a-B23C56N7Si14 (ρ = 2.854 g/cm³); ML-r2SCAN+rVV10 (remark: a learned potential made the glass); Young's modulus: 355 GPa
amorphous Ta69Ga31 oxide; ML-r²SCAN (remark: a learned potential made the glass); static k value: 15
Mg2SiCO6 (P212121); ML-HSE06; estimated band gap: 7.2 eV
monoclinic Cl6IrK3 (P2_1/c, monoclinic); ML-r2SCAN+rVV10; estimated band gap: 2.4 eV
hexagonal Al2In4La3 (P-6, hexagonal); ML-r²SCAN; bulk elastic modulus: 59 GPa
cubic CrHgO6Sr2 (Fm-3m, cubic), (111) slab, from the bulk band edges; ML-HSE06; ionization potential: 5.6 eV
monoclinic Ba2Ga2In (C2/c, monoclinic), single In ↔ Ba site swap, charge: 0; ML-r²SCAN; antisite pair formation energy (nearby sites): 1.7 eV
C12H36Cl2MoV4 (I-42m); ML-r2SCAN+rVV10; electron band mass: 15 m0
triclinic Ag4Se9Si2Zn3 (P1, triclinic), (010) slab; ML-r²SCAN; surface energy: 0.3 J m⁻²
C16H18O2 (C2/c); ML-HSE06 (remark: without LO-TO splitting); highest Γ-point phonon frequency: 3223 cm^-1
monoclinic C4H2F2N2O3 (P2_1/m, monoclinic); ML-HSE06; estimated band gap: 4.8 eV
RbInS2 (P42/n), (001) surface; an ML model of the study of adsorption in HSE06 (starting from r2SCAN's structures); HSE06-calculated oxygen adsorption energy ΔE_O: 2.3 eV
monoclinic Ag3BiCl6 (P2_1/c, monoclinic); ML-r²SCAN; shear modulus G: 7 GPa
V/O-terminated diamond(111) interface; ML-r²SCAN; interfacial energy σ: -6.2 J m⁻²
K0.5Ag0.5NbO3/Sr0.5Pb0.5Sn0.5Ti0.5O3 interface (substrate: BiInO3(001)); an ML model of a dielectric-dependent hybrid+SOC (remark: this method failed a lab check); valence band offset E_v(K0.5Ag0.5NbO3) − E_v(Sr0.5Pb0.5Sn0.5Ti0.5O3): -0.2 eV
orthorhombic Co3Pt (Cccm, orthorhombic), (041) slab; ML-r²SCAN; workfunction: 4.7 eV